Approximate values: calculated results with some random noise added.

Entry for interstitial nitrogen diffusion in CdTe (F-43m, zinc-blende, q=0, unpaired electrons: 1) (remark: The search reached its limit of time before it had tried every likely hop, so a lower path is likelier than usual): approximate r²SCAN three-dimensional migration energy = 0.6 eV.
Checked the approximate HSE migration barrier along [0 1 0] for interstitial cobalt diffusion in Al2O3 (C2/m, θ-phase, q=0, unpaired electrons: 1) and got about 0.09 eV.
Turning to migration of the Al_Zn–V_Zn pair in ZnSe (F-43m, zinc-blende, q=-1), the approximate r²SCAN three-dimensional migration energy amounts to about 1.1 eV.
In approximate HSE, the three-dimensional migration energy associated with interstitial antimony diffusion in Sc2O3 (Ia-3, bixbyite, q=+5) (remark: r2SCAN's barrier changed by +0.54 eV from the smaller supercell to the larger, so it may not be converged in the cell's size) is about 2.68 eV.
Based on approximate r²SCAN, the migration barrier along [0 0 1] for interstitial fluorine diffusion in TiO2 (P42/mnm, rutile, q=-1) (remark: In r2SCAN a form with the displaced host atom further from the guest, or the host further rearranged, lies up to 0.2 eV below the lowest compact form) is estimated at about 0.2 eV.
Estimated migration barrier along [0 0 1] for interstitial cobalt diffusion in SnO2 (P42/mnm, rutile, q=+2, unpaired electrons: 3) (approximate r²SCAN): about 0.21 eV.
The approximate HSE functional places the three-dimensional migration energy for Se migration by the vacancy mechanism in C (Fd-3m, diamond-cubic, on C's site, paired with a vacancy of C, charge 0) (remark: r2SCAN's barrier changed by +0.40 eV from the smaller supercell to the larger, so it may not be converged in the cell's size; The program warned of excitonic_instability at the lowest form or on the highest hop, so an electronic state may not be the lowest; At the highest saddle the closed shell isn't the lowest electronic state) at about 9.66 eV.
Entry for migration of the Cr_Ti–V_Ti pair in TiN (Fm-3m, rock-salt) (remark: The lowest form has the vacancy as far from the guest as the definition allows, so they may repel, and be kept together only by the definition): approximate r²SCAN three-dimensional migration energy = about 3.69 eV.
Within approximate r²SCAN, the three-dimensional migration energy for Al migration by the vacancy mechanism in C (Fd-3m, diamond-cubic, on C's site, paired with a vacancy of C, charge -2, unpaired electrons: 1) (remark: The r2SCAN search in the smaller supercell gave a path whose top lies 0.2 eV above this path's highest saddle in that same cell) comes to about 7.12 eV.
Approximate r²SCAN puts the three-dimensional migration energy for interstitial zinc diffusion in Al5Y3O12 (Ia-3d, garnet, q=+2) at about 1.00 eV.
The entry for migration of the Ca_Ga–V_Ga pair in GaSb (F-43m, zinc-blende, q=-4) (remark: The guest and the vacancy have formal charges of one sign, so they may repel, and be kept together only by the definition) records the approximate r²SCAN three-dimensional migration energy as about 2.52 eV.
Method: approximate r²SCAN; property: three-dimensional migration energy; structure: N migration by the vacancy mechanism in GaAs (F-43m, zinc-blende, on As's site, paired with a vacancy of As, charge +1); value: about 3.28 eV.
The approximate r²SCAN result for the three-dimensional migration energy of P migration by the interstitial mechanism in YOF (R-3m, rhombohedral, charge -1) is about 1.34 eV.
Going by approximate HSE, the three-dimensional migration energy for interstitial phosphorus diffusion in AlN (P63mc, wurtzite, q=-1) should be 1.4 eV.
With approximate HSE, the barrier to migration along the (0 0 1) plane for interstitial tin diffusion in YOF (R-3m, rhombohedral, q=+4) (remark: The r2SCAN search in the smaller supercell gave a path whose top lies 0.7 eV above this path's highest saddle in that same cell; In r2SCAN a form with the displaced host atom further from the guest, or the host further rearranged, lies up to 0.1 eV below the lowest compact form; In r2SCAN the search met a form with two or more host atoms on other elements' sites, 3.7 eV under the path's top; The r2SCAN search in 96 sites also met a path whose top is at only about 2.3 eV; The lowest form's or the saddle's largest moves, in the smaller cell and then in HSE06, add up to over 0.8 Å, so HSE06's value is less sure) is 2.82 eV.
The three-dimensional migration energy that approximate r²SCAN assigns to migration of the Ge_Ni–V_Ni pair in Ni (Fm-3m, fcc) is 1.1 eV.
As for interstitial carbon diffusion in Cu (Fm-3m, fcc), the three-dimensional migration energy with approximate r²SCAN comes out at about 1.24 eV.
